We used a machine-learned model to estimate what the named method would give for every value below; these are not calculations or measurements. Some random noise has been added.

ML-r²SCAN minimum segregation energy (interface minus semiconductor interior, at the most favourable site) for VRh on Si (001) with the Ga-on-Si substitution at the interface (remark: an idealized interface): -0.8 eV.
The ML-HSE data give the binding energy (positive if they attract) (between neutral defects) for interstitial Au next to interstitial Ru in Si2N2O (Cmc21) as 3.4 eV.
As for a Se-on-O substitution neighboring a Fe-on-La substitution in rhombohedral AlLaO3 (No. 167), the E_bind for neutral pair from neutral constituents (energy released on pairing) with ML-HSE comes out at 1.9 eV.
The relaxed film-substrate work of separation obtained with ML-r²SCAN for the Ag (111)-on-Ta2O5 (100) interface carrying B at a dose of 6.6e14 cm^-2 (remark: not checked against measurements) is 0.6 J/m^2.
Entry for a pair made of a hafnium vacancy and hafnium-site boron in monoclinic hafnia (P2<sub>1</sub>/c): ML-HSE binding energy (positive if they attract) (between neutral defects) = -0.21 eV.
This section concerns an overlayer of TiN (001) on MoB (112) with N impurities at 7.8e14 cm⁻² at the buried interface (remark: this method has passed no lab check, and failed one on pairs that react), whose work of separation (relaxed, with the impurity staying on whichever surface gives the lower energy) in ML-r2SCAN+rVV10 is 2.63 J/m^2.
According to ML-HSE, the E_bind (energy cost of separating the pair) for neutral pair from neutral constituents for interstitial vanadium complexed with a Cl-for-N substitution in wurtzite gallium mononitride (P63mc, no. 186) equals 0.3 eV.
Based on ML-HSE, the binding energy (positive if they attract) (between neutral defects) for a Zr interstitial defect neighboring a Zn interstitial defect in cubic yttrium oxide (#206) is estimated at 0.8 eV.
System: a Na interstitial defect adjacent to a Ga dopant on a Si site (Naᵢ–Ga_{Si}) in zincblende SiGe (modeled as an ordered alloy); functional: ML-HSE; binding energy (neutral pair from neutral constituents, positive = bound): 1.5 eV.
In ML-HSE, the E$_{b}$ (neutral pair from neutral constituents, positive if bound) associated with silver at an interstitial site paired with lithium at an interstitial site in zinc-blende SiGe (ordered arrangement of the alloy atoms) is about 0.7 eV.
